Approximate values: calculated results with some random noise added.

The predicted n-type Schottky barrier for P6222 NbGe2(0001) on I-42d SiO2(101) (remark: this method failed a lab check: a barrier's change between two metals on one substrate), using approximate r2SCAN+rVV10 with HSE06 band edges, is 3.6 eV.
Method: approximate r2SCAN+rVV10 with HSE06 band edges; property: n-type Schottky barrier; structure: a LuPd(110) [Pm-3m]/KPrTe2(10-14) [R-3m] Schottky contact (remark: this method failed a lab check: a barrier's change between two metals on one substrate; 4f levels left out); value: 0.42 eV.
In this work, the n-type Schottky barrier for a Mo(110) [Im-3m]/Li3TaO4(001) [C2/c] Schottky contact (remark: this method failed a lab check: a barrier's change between two metals on one substrate) at the approximate r2SCAN+rVV10 with HSE06 band edges level is about 1.5 eV.
Going by approximate r2SCAN+rVV10 with HSE06 band edges, the n-type Schottky barrier for a W(110) [Im-3m]/4H SiC(10-10) Schottky contact (remark: this method failed a lab check: a barrier's change between two metals on one substrate) should be about 1.12 eV.
